Surrogate-model predictions for real and hypothetical materials:

amorphous Si85Bi10Ta5 oxynitride with 5% N | ML-DFT-r2SCAN (remark: a learned potential made the glass) | total dielectric constant (electronic + ionic): 5.4
KHgBr$_{3}$ (No. 62) | ML-DFT-HSE06 | predicted VBM–CBM gap: 3.0 eV
Pm-3m FeNi3(100) on I-4 Cu2ZnSnS4(001), fit 2 | ML-r²SCAN+rVV10 (remark: this method failed a lab check) | W$_{sep}$: 2.7 J/m²
Sb(01$\bar{1}$2)–SnSe$_{2}$ monolayer interface | ML-r²SCAN+rVV10 | ideal work of separation (unrelaxed): 0.4 J/m²